Estimated by a model fitted to DFT

Cu3Au(111)/Mo2B(101) stack by ML-predicted r2SCAN+rVV10 (remark: this method has passed no lab check, and failed one on pairs that react) => work of interfacial separation per unit area 3.49 J/m²